At the ML-r2SCAN meta-GGA level, C3P4 [P-43m, #215] shows an average linear thermal expansivity at T = 300 K of 4.2 ppm/°C.
At the ML-r2SCAN meta-GGA level, rhombohedral silver tantalate [R3c, #161] shows an average linear thermal expansivity at T = 300 K of 7.1 ppm/°C.
At the ML-r2SCAN meta-GGA level, BSn3Ti5 [P6_3/mcm, #193] shows an average linear thermal expansivity at T = 300 K of 9.2 ppm/°C.
According to ML-r2SCAN, quasi-harmonic to first order, MnTa3B8 [P6/mmm] has a mean linear thermal expansion coefficient at 300 K from r2SCAN of 6.3 ppm/°C.
At the ML-r2SCAN+U level, In5Bi3O [I4/mcm] shows an average linear thermal expansivity at T = 300 K of 20.2 ppm/°C.
At the ML-r2SCAN+rVV10, quasi-harmonic to first order level, InNaTe2 [I4/mcm, #140] shows a mean linear thermal expansion coefficient at 300 K from r2SCAN of 29.4 ppm/°C.
According to ML-r2SCAN, quasi-harmonic to first order, GaO3Y [R-3c, #167] has a mean linear thermal expansion coefficient at 300 K from r2SCAN of 9.0 ppm/°C.
According to ML-r2SCAN meta-GGA, Sc5Sn3 [P6_3/mcm, #193] has an average linear thermal expansivity at T = 300 K of 11.0 ppm/°C.
According to ML-r2SCAN, quasi-harmonic to first order, LiAg3 [I4/mmm] has a mean linear thermal expansion coefficient at 300 K from r2SCAN of 23.3 ppm/°C.
At the ML-r2SCAN, quasi-harmonic to first order level, CK4N7Zn4 [Pnn2, #34] shows a mean linear thermal expansion coefficient at 300 K from r2SCAN of 17.3 ppm/°C.
According to ML-r2SCAN, quasi-harmonic to first order, MgSe (magnesium selenide) [F-43m, #216] has a mean linear thermal expansion coefficient at 300 K from r2SCAN of 5.8 ppm/°C.
At the ML-r2SCAN, quasi-harmonic to first order level, Co3V [P6_3/mmc, #194] shows a mean linear thermal expansion coefficient at 300 K from r2SCAN of 10.8 ppm/°C.
At the ML-r2SCAN+rVV10 level, Ga4Sb3As [P-43m] shows an average linear thermal expansivity at T = 300 K of 6.6 ppm/°C.
At the ML-r2SCAN, quasi-harmonic to first order level, Pd3Bi2P [Cmc21] shows a mean linear thermal expansion coefficient at 300 K from r2SCAN of 13.2 ppm/°C.
According to ML-r2SCAN, quasi-harmonic to first order, MgRu [Pm-3m, #221] has a mean linear thermal expansion coefficient at 300 K from r2SCAN of 12.1 ppm/°C.
According to ML-r2SCAN, quasi-harmonic to first order, Mn3O4V [Cm, #8] has a mean linear thermal expansion coefficient at 300 K from r2SCAN of 5.9 ppm/°C.
At the ML-r2SCAN meta-GGA level, Hf4N5Sr [I4/m, #87] shows an average linear thermal expansivity at T = 300 K of 7.5 ppm/°C.
At the ML-r2SCAN meta-GGA level, HfO16Sn7 [Immm, #71] shows an average linear thermal expansivity at T = 300 K of 3.4 ppm/°C.
According to ML-r2SCAN, quasi-harmonic to first order, Ge3N4 [P63/m] has a mean linear thermal expansion coefficient at 300 K from r2SCAN of 1.6 ppm/°C.
At the ML-r2SCAN, quasi-harmonic to first order level, C5H5NO5S [P2_12_12_1, #19] shows a mean linear thermal expansion coefficient at 300 K from r2SCAN of 21.7 ppm/°C.
At the ML-r2SCAN, quasi-harmonic to first order level, C2CeN2Ni2U [P6_3/mmc, #194] shows a mean linear thermal expansion coefficient at 300 K from r2SCAN of 8.0 ppm/°C.
At the ML-r2SCAN, quasi-harmonic to first order level, CuMnO6Ru [C2/c, #15] shows a mean linear thermal expansion coefficient at 300 K from r2SCAN of 8.3 ppm/°C.
At the ML-r2SCAN, quasi-harmonic to first order level, Cd6MgPd5 [P-3m1, #164] shows a mean linear thermal expansion coefficient at 300 K from r2SCAN of 17.7 ppm/°C.
According to ML-r2SCAN, quasi-harmonic to first order, Mg3O6Os [Ia-3, #206] has a mean linear thermal expansion coefficient at 300 K from r2SCAN of 9.0 ppm/°C.
According to ML-r2SCAN+U, CoCO3 (cobalt(II) carbonate) [R-3c, #167] has an average linear thermal expansivity at T = 300 K of 9.7 ppm/°C.
At the ML-r2SCAN, quasi-harmonic to first order level, Ba2O7Ta2 [Fd-3m, #227] shows a mean linear thermal expansion coefficient at 300 K from r2SCAN of 9.2 ppm/°C.
According to ML-r2SCAN+rVV10, BaSe3S4 [P3] has an average linear thermal expansivity at T = 300 K of 18.9 ppm/°C.
At the ML-r2SCAN, quasi-harmonic to first order level, Al3Ga21K2O40Te [R-3, #148] shows a mean linear thermal expansion coefficient at 300 K from r2SCAN of 7.4 ppm/°C.
At the ML-r2SCAN meta-GGA level, La36Mo5O72Se [P-1, #2] shows an average linear thermal expansivity at T = 300 K of 8.5 ppm/°C.
At the ML-r2SCAN meta-GGA level, CuTa2O6 (copper(II) tantalate) [Pbcn, #60] shows an average linear thermal expansivity at T = 300 K of 5.2 ppm/°C.
According to ML-r2SCAN meta-GGA, LiMn2Sn [I4/mmm, #139] has an average linear thermal expansivity at T = 300 K of 20.6 ppm/°C.
At the ML-r2SCAN meta-GGA level, AlCZr3 [Cmcm, #63] shows an average linear thermal expansivity at T = 300 K of 6.7 ppm/°C.